Q: What does ML-r2SCAN+rVV10 with HSE06 band edges give for YSb(100) (Fm-3m) on BaS(100) (Fm-3m) (remark: this method failed a lab check)?
A: The Schottky barrier Φn is 0.85 eV.

Q: What does ML-r2SCAN+rVV10 with HSE06 band edges give for Immm LiC(011) on Pm-3m BaSnO3(100)?
A: The valence band offset Ev(film) − Ev(substrate) is -0.09 eV.

Task: estimate the ML-DFT-r2SCAN result for the (11-24) surface of Ra2Ba2CuAsS3 (P63/mmc).
Answer: specific surface energy 0.61 J m⁻²

Task: estimate the ML-DFT-r2SCAN result for the (110) facet of Al5LaNiPd (Imm2).
Answer: specific surface energy 1.48 J m⁻²

Task: estimate the ML-r2SCAN with HSE06 band edges result for interstitial H in BaO (P63/mmc) (in the growth that favours it most) (remark: further charges may be stable).
Answer: defect formation energy with EF halfway between the VBM and CBM 0.69 eV

Q: What does ML-DFT-HSE06 give for Ca5N6Si2 (C2/c)?
A: The estimated electronic band gap is 3.52 eV.

Q: What does ML-DFT-r2SCAN give for the (11-21) facet of Cu2Li3P4Zr2 (P-62m)?
A: The E_vac − EF is 3.80 eV.

Q: What does ML-r2SCAN with HSE06 band edges give for the GaN(10-10)–RhSb interface (remark: this method failed a lab check)?
A: The Schottky barrier Φn is 1.30 eV.

Task: estimate the ML-r2SCAN+rVV10 result for AgAsBr5Cd2Y (P3m1).
Answer: modulus of elasticity in shear 8.2 GPa

Q: What does ML-DFT-r2SCAN give for a-Si0.68W0.32O2.32 (remark: a learned potential made the glass)?
A: The static dielectric constant is 5.43.

Q: What does ML-HSE06 with spin–orbit coupling give for the InGaSb (In fraction 0.5625)–In0.8125Al0.1875As0.3125Sb0.6875 heterointerface, coherently strained to (001)-oriented In0.25Al0.75Sb (remark: this method failed a lab check)?
A: The conduction band offset Ec(second layer) − Ec(first layer) is -0.11 eV.

Task: estimate the ML-DFT-r2SCAN result for GaMg5Rh2 (I4/mmm).
Answer: ωp 4.77 eV

Task: estimate the ML-r2SCAN+rVV10 result for GaP(111)B (F-43m)/SrBr2(001) (P4/n) (remark: this method failed a lab check).
Answer: W_sep 0.57 J m⁻²

Q: What does ML-r2SCAN with HSE06's shift give for a-Bi0.58Te0.22Se0.2 (remark: a learned potential made the glass; this method failed a lab check)?
A: The estimated Tauc gap is 0.73 eV.

Q: What does ML-r2SCAN+U+rVV10 give for O6SW (R-3)?
A: The modulus of elasticity in shear is 89 GPa.

Task: estimate the ML-DFT-HSE06 result for BaCl4Zn (Pbcn).
Answer: estimated electronic band gap 6.23 eV

Task: estimate the ML-DFT-r2SCAN result for the Vac_Ni× defect in Ga2NiPd2Si (P212121) (Ni-rich).
Answer: E_f 1.31 eV

Q: What does ML-r2SCAN+rVV10 give for Pd3Rb2Se4 (Fddd)?
A: The CBM effective mass is 0.93 m_e.

Q: What does ML-DFT-r2SCAN give for Au3PdY2Zn4 (P-1)?
A: The ωp is 4.52 eV.

Q: What does ML-DFT-r2SCAN give for Au2Pt4Cu3 (P3m1)?
A: The estimated electronic band gap is 0.00 eV.

Task: estimate the ML-DFT-r2SCAN result for Y3ScRh4 (P4/mmm).
Answer: modulus of elasticity in shear 41.4 GPa

Q: What does ML-r2SCAN with HSE06 band edges give for the Li_Sc defect in double perovskite Ca2O6SbSc (in the growth that favours it most) (remark: further charges may be stable)?
A: The defect formation energy with EF halfway between the VBM and CBM is -0.02 eV.

Q: What does ML-DFT-HSE06 give for the (010) facet of Ga4NbO24Ta3Ti4 (Pm) (from the bulk band edges)?
A: The ionization energy is 8.48 eV.

Task: estimate the ML-DFT-HSE06 result for C20H22O6 (C2).
Answer: estimated electronic band gap 4.23 eV